All values below are estimates from a machine-learned model of what the named method would give, not calculations or measurements. Some random noise has been added.

Note that the surrogate r2SCAN dopant segregation energy for WGe2 on Si(110) with the H interstitial at the interface (remark: an idealized interface) is -0.9 eV.
Checked the surrogate r2SCAN interfacial dopant segregation energy for LaRh3 on Si(111) with Sb substituting for Si at the interface (remark: an idealized interface) and got about -1.1 eV.
With exchange and correlation described by surrogate r2SCAN, the segregation energy (energy change on moving the dopant from inside the semiconductor to its most stable interface site) for Mg on a host lattice site at the junction of amorphous ScTaO4 and Si(001) (remark: an idealized interface; a learned potential made the glass) is -3.7 eV.
[surrogate r2SCAN] The segregation energy (final minus initial energy as the dopant leaves the semiconductor interior for the best interface site) for C at an interstitial site sitting between the NbSi2 film and the Ge(110) surface (remark: an idealized interface) is about -2.96 eV.
For the segregation energy per dopant atom for an interstitial Ni atom sitting between the W film and the SiGe(110) surface (remark: an idealized interface), the surrogate r2SCAN value is about -1.68 eV.
